Predictions of a model fitted to DFT for possibly hypothetical materials (not calculations)

C10Pb15CaNO9As2 in P-1 by ML-r2SCAN+rVV10 -> average electron effective mass 0.80 m0
Tl2Zn5(HPO4)6·4H2O in P-1 by ML-r2SCAN+rVV10 -> average electron effective mass 1.19 m0
TeAsBr2F7 in Cm by ML-r2SCAN+rVV10 -> average electron effective mass 2.45 m0
lanthanum dioxide carbonate (La2O2(CO3)) in Ama2 by ML-r2SCAN -> average electron effective mass 1.50 m0
Be4MgSb2Te8 in Pa-3 by ML-r2SCAN+rVV10 -> average electron effective mass 0.63 m0
SrBi2(P2O7)2 in C2/c by ML-r2SCAN -> average electron effective mass 1.99 m0
O4H8Br2N4 in P21/c by ML-r2SCAN+rVV10 -> average electron effective mass 2.39 m0
CuKS2 in Pnnm by ML-r2SCAN -> average electron effective mass 0.93 m0